LuNdO3 (1 0 0) [No. 62] (from the bulk band edges) was studied in ML-r2SCAN (remark: 4f levels left out), where its ionization potential equals 5.80 eV. NiBi2/β-Ga2O3(-201) was studied in ML-r²SCAN with HSE06 band edges (remark: this method failed a lab check), where its electron barrier equals 0.47 eV. a film of NbAs(001) [I41md] on Hf2N2S(01-11) [P-3m1] was studied in ML-r²SCAN+rVV10 (remark: this method failed a lab check), where its work of separation equals 2.79 J/m². Within ML-r2SCAN, CFe3Ge (1 1 -1) [No. 15] is found to have a surface energy of 1.49 J/m². Within ML-r2SCAN, O3PRb [No. 57] (remark: without LO-TO splitting) is found to have a highest zone-center phonon frequency of 1292 cm⁻¹. Within ML-r2SCAN, F28Kr8ScY3 [No. 2] is found to have an estimated band gap of 2.90 eV. Within an ML model of the study of adsorption in HSE06+D4 (starting from r²SCAN's structures), the (100) surface of Co2SrSi [I4/mmm] is found to have an adsorption energy of CO by HSE06+D4 of -2.55 eV. a film of MoO2(001) [P42/mnm] on AlP(110) [F-43m] was studied in ML-r²SCAN+rVV10 (remark: this method failed a lab check), where its work of separation equals 1.50 J/m². V_O migration in O3SrZr [No. 62] (ion charge: -2, path: the easiest) was studied in ML-r²SCAN on a learned potential's paths, where its migration barrier equals 0.61 eV. 62.5SiO2–13.6B2O3–23.9CaO glass (mol%) was studied in ML-r²SCAN+rVV10 (remark: a learned potential made the glass), where its Young's modulus equals 57 GPa. Lu2O4Pd [No. 2] (at a temperature of 300 K) was studied in ML-r2SCAN, where its isotopically pure lattice thermal conductivity equals 8.4 W/(m K). Within ML-r2SCAN, Cs3Na2B30H18I12 [Fm-3] is found to have a bulk modulus of 10.7 GPa. Cs2HgSnTe4 [No. 70] was studied in ML-r²SCAN+rVV10, where its estimated band gap equals 1.04 eV. In10O10Pd [No. 55] was studied in ML-HSE06, where its estimated band gap equals 1.03 eV. Within ML-r²SCAN+rVV10, Zn9Te72Se19 glass (remark: a learned potential made the glass) is found to have a Young's modulus of 20.0 GPa. CdSnP2(101) [I-42d] with a CuS2(100) [Pa-3] overlayer was studied in ML-r²SCAN+rVV10 with HSE06 band edges (remark: this method failed a lab check), where its electron barrier equals 0.74 eV. ordered Zr0.5Ti0.5Pt3 [No. 194] was studied in ML-PBEsol, where its formation energy equals -0.96 eV per atom. LiO3Pa [No. 33] was studied in ML-r2SCAN, where its electronic permittivity by r2SCAN equals 4.34. Within ML-r²SCAN+rVV10, Pnnm FeSe2(101) on Pnnm RuP2(101) (remark: this method failed a lab check) is found to have a work of separation of 1.89 J/m². An aluminum-for-germanium substitution (AlGe) in ordered Ge0.3125Si0.6875 [No. 8] (growth conditions most conducive to defect formation) was studied in ML-r²SCAN with HSE06 band edges (remark: further charges may be stable), where its formation energy with Fermi level in mid gap equals 0.36 eV. A neutral missing rhodium atom (VRh) in Rh2Si [No. 62] (in the rhodium-rich limit) was studied in ML-r2SCAN, where its formation energy equals 1.43 eV. The (100) surface of La3CoGe2 [Pnma] was studied in ML-r2SCAN, where its adsorption energy of H by r2SCAN equals -1.00 eV. A fluorine-for-selenium substitution (FSe) in Cu2S3SeSnZn [No. 1] (growth conditions most conducive to defect formation) was studied in ML-r²SCAN with HSE06 band edges (remark: further charges may be stable), where its formation energy with Fermi level in mid gap equals 1.21 eV. NiTe3Y3 (0 0 1) [No. 63] was studied in an ML model of the study of adsorption in HSE06 (starting from r²SCAN's structures), where its adsorption energy of H by HSE06 equals -0.66 eV. Within ML-RPBE, Hf2NbNi2Si3 (0 1 0) [No. 63] is found to have an adsorption energy of H by RPBE of -0.42 eV. ordered Na0.5Li0.5Ag2Au2 [No. 12] was studied in ML-r2SCAN, where its shear modulus equals 25.3 GPa. Within ML-r2SCAN, Ta/CdTe(001) is found to have an interface energy of 0.72 J/m². Within ML-r²SCAN with HSE06 band edges, NiB on Si(001), with segregated Ge (remark: this method failed a lab check) is found to have an electron barrier of 0.54 eV. an Y(0001) contact to ML PtS2 was studied in ML-r²SCAN+rVV10, where its unrelaxed work of separation equals 4.60 J/m². TiNi/AlGaAs2(001) was studied in ML-r²SCAN with HSE06 band edges (remark: this method failed a lab check), where its electron barrier equals 0.76 eV. CsNOZr [No. 160] was studied in ML-HSE06, where its estimated band gap equals 3.01 eV. A lithium-for-zinc substitution (LiZn) in GaO6ScTiZn [No. 10] was studied in ML-r²SCAN with HSE06 band edges (remark: further charges may be stable), where its transition level above valence band (0/-1) equals 0.85 eV.